{"formula": "P63/mmc Nb2GaC(0001) on I-42m Zr3GeO8(101)", "xc": "ML-r2SCAN+rVV10 with HSE06 band edges", "remark": "this method failed a lab check", "Schottky barrier to the conduction band [eV]": 1.13}
{"formula": "Fd-3m MgCu₂(100)/Fm-3m MgO(100) contact", "xc": "ML-r2SCAN+rVV10 with HSE06 band edges", "remark": "this method failed a lab check", "Schottky barrier to the conduction band [eV]": 2.82}
{"formula": "Pm-3m ScAl3(110) on P63/mmc BN(0001)", "xc": "ML-r2SCAN+rVV10 with HSE06 band edges", "remark": "this method failed a lab check", "Schottky barrier to the conduction band [eV]": 1.56}
{"formula": "P6/mmm NbAu₂(10-10)/P2₁/c SrBiO₃(10-1) contact", "xc": "ML-r2SCAN+rVV10 with HSE06 band edges", "remark": "this method failed a lab check", "Schottky barrier to the conduction band [eV]": -0.07}
{"formula": "Pm-3m NbIr₃(111)/Aem2 Bi₂TeO₅(100) contact", "xc": "ML-r2SCAN+rVV10 with HSE06 band edges", "remark": "this method failed a lab check", "Schottky barrier to the conduction band [eV]": 1.18}
{"formula": "R-3 Mo3Te4(10-11) on P21/c La2Si2O7(001)", "xc": "ML-r2SCAN+rVV10 with HSE06 band edges", "remark": "this method failed a lab check", "Schottky barrier to the conduction band [eV]": 3.88}
{"formula": "P63/m Nb3Se4(10-10) on I41/amd GdVO4(100)", "xc": "ML-r2SCAN+rVV10 with HSE06 band edges", "remark": "this method failed a lab check; 4f levels left out", "Schottky barrier to the conduction band [eV]": 0.47}
{"formula": "P6₃/mmc Mg(0001)/R-3c Al₆Ge₅(10-11) contact", "xc": "ML-r2SCAN+rVV10 with HSE06 band edges", "remark": "this method failed a lab check", "Schottky barrier to the conduction band [eV]": 0.43}
{"formula": "R32 Ni₃S₂(01-12)/C2/c SrGeO₃(10-1) contact", "xc": "ML-r2SCAN+rVV10 with HSE06 band edges", "remark": "this method failed a lab check", "Schottky barrier to the conduction band [eV]": 1.19}
{"formula": "Fd-3m YPt2(111) on Cmce BaB2Se6(001)", "xc": "ML-r2SCAN+rVV10 with HSE06 band edges", "remark": "this method failed a lab check", "Schottky barrier to the conduction band [eV]": 1.13}
{"formula": "Pnma NiGe(101)/I-42d ZnGeP₂(110) contact", "xc": "ML-r2SCAN+rVV10 with HSE06 band edges", "remark": "this method failed a lab check", "Schottky barrier to the conduction band [eV]": 1.15}
{"formula": "P6/mmm VB₂(10-12)/P3m1 CuScS₂(11-20) contact", "xc": "ML-r2SCAN+rVV10 with HSE06 band edges", "remark": "this method failed a lab check", "Schottky barrier to the conduction band [eV]": 0.66}
{"formula": "Fm-3m ScAs(100)/Pnnm RuP₂(101) contact", "xc": "ML-r2SCAN+rVV10 with HSE06 band edges", "remark": "this method failed a lab check", "Schottky barrier to the conduction band [eV]": 0.40}
{"formula": "P6₃/mmc Ti(0001)/Fm-3m SrSe(100) contact", "xc": "ML-r2SCAN+rVV10 with HSE06 band edges", "remark": "this method failed a lab check", "Schottky barrier to the conduction band [eV]": 0.11}
{"formula": "P6/mmm NbB₂(10-11)/C2/c Ta₂O₅(100) contact", "xc": "ML-r2SCAN+rVV10 with HSE06 band edges", "remark": "this method failed a lab check", "Schottky barrier to the conduction band [eV]": 0.61}
{"formula": "P4/mbm Ta₃B₂(100)/I4/mmm La₂O₂Te(103) contact, fit 4", "xc": "ML-r2SCAN+rVV10 with HSE06 band edges", "remark": "this method failed a lab check", "Schottky barrier to the conduction band [eV]": 0.87}